* NbTa₃Sr₂O₁₂ (P-1): ML-r²SCAN single-crystal elastic constant C12 70 GPa